Estimates, from a fitted model

OK so CsGe2H3O6 has an ML-estimated energy gap of 5.29 electronvolts.